Machine-learning estimates for real and hypothetical materials (not first-principles results):

According to ML-r2SCAN, PdPtS2 (space group Pmmm) (at a temperature of 300 K) has a lattice thermal conductivity κl in the c direction of 47 W/mK.
According to ML-r2SCAN, Y4SnSi2O9F6 (space group Cmmm) (at a temperature of 300 K) has a lattice thermal conductivity κl in the c direction of 5 W/mK.